Ba₃Ga₂GeO₈ (P-1); ML-r²SCAN+U; conduction-band effective mass: 0.42 mₑ
amorphous Si70Y19Mg11 oxynitride with 9% N; ML-r²SCAN with HSE06's shift (remark: a learned potential made the glass; this method failed a lab check); predicted Tauc gap: 5.87 eV
TiP/ZnO (10-10); ML-r²SCAN with HSE06 band edges (remark: this method failed a lab check); φ_Bn: -0.20 eV
Ca₂HMn₂O₁₂V₃ (I4₁/acd); ML-r²SCAN+U; K_0: 111 GPa